In place of calculations or measurements, all entries below give a machine-learned model's estimate of what the named method would yield. Some random noise has been added.

Density functional theory with surrogate HSE06 hybrid DFT puts the full dissociation energy (cost of separating the cluster into a vacancy and individual dopants, all neutral) for a dopant-vacancy complex of composition Te2InV in diamond-cubic Ge (Fd-3m) at about 5.8 eV.
The surrogate HSE06 hybrid DFT association energy (energy cost of separating the pair) for neutral pair from neutral constituents for a Tiᵢ-Pt_Si pair in silicon is 1.93 eV.
The surrogate HSE06 hybrid DFT number for the binding energy (positive if they attract) (between neutral defects) of a Si vacancy paired with N in an interstitial position (V(Si)–N(i)) in zinc blende SiGe (an ordered alloy) is 2.3 eV.
We consider a monovacancy with three Ga and one Zn substituted in its first shell in diamond cubic silicon (remark: all defects neutral), for which the surrogate HSE06 hybrid DFT total vacancy-dopant binding energy is 5.8 eV.
Surrogate HSE06 hybrid DFT predicts the binding energy (positive if they attract) (between neutral defects) for the Ag–Al complex (Agᵢ–Al_Ge) in germanium (Ge) to be 1.5 eV.
Entry for Sc on Ge's site next to Zn on Si's site in zinc-blende SiGe (F-43m, an ordered alloy): surrogate HSE06 hybrid DFT E_b (neutral defects, positive if bound) = 1.2 eV.
Surrogate HSE06 hybrid DFT predicts the overall cluster binding energy (all species neutral, positive when more stable than the fully separated parts) for a vacancy with two C and one Sb on neighbouring lattice sites in silicon-I to be 3.06 eV.
The binding energy (positive if they attract) (between neutral defects) obtained with surrogate HSE06 hybrid DFT for the vacancy neighboring a Zn interstitial defect in diamond-cubic Ge (Fd-3m, #227) is 4.14 eV.
At the surrogate HSE06 hybrid DFT level, the pair binding energy (positive means attraction) for neutral defects for the (F_i + Bi_Ge) complex in zincblende Si0.5Ge0.5 (atomically ordered alloy) is about 1.7 eV.
The predicted binding energy (positive if they attract) (between neutral defects) for an yttrium–nickel defect pair (YSi–NiSi) in diamond cubic Si, using surrogate HSE06 hybrid DFT, is 2.1 eV.
Within surrogate HSE06 hybrid DFT, the pairing energy (neutral pair from neutral constituents, energy released on pairing) for an yttrium–aluminum defect pair (YSi–AlSi) in Si comes to 0.9 eV.
